Surrogate-model predictions

[estimated HSE] zincblende zinc monoselenide, vacancy-assisted diffusion of substitutional carbon on selenium sites, doubly negative: migration barrier = 2.36 eV
[ML-predicted r²SCAN] 3C-carborundum, In_i diffusion, triply positive: migration barrier = 3.27 eV
[estimated r²SCAN] wurtzite gallium mononitride, O_i diffusion, doubly positive: migration barrier = 1.86 eV
[ML-estimated HSE] WSe2 (space group P63/mmc), Sn migration by the interstitial mechanism, bulk 2H, charge 0: migration barrier = 1.22 eV
[ML-HSE] Ga2O3 (space group C2/m), Te migration by the vacancy mechanism, β-phase, on O's site, paired with a vacancy of O, charge +2: migration barrier = 2.85 eV
[estimated HSE] bulk 2H-moly disulfide, Sb_i diffusion, singly negative: migration barrier = 0.93 eV
[estimated HSE] Si (space group Fd-3m), C migration by the vacancy mechanism, diamond-cubic, on Si's site, paired with a vacancy of Si, charge 0: migration barrier = 2.74 eV
[estimated HSE] GaAs (space group F-43m), Fe migration by the vacancy mechanism, zinc-blende, on Ga's site, paired with a vacancy of Ga, charge -3: migration barrier = 2.03 eV